Estimated by a model fitted to DFT

Calculations on Fm-3m ZrO2(110) on Pnma MoO3(100) with ML-predicted r²SCAN+rVV10 yield a work of separation of 0.66 J/m².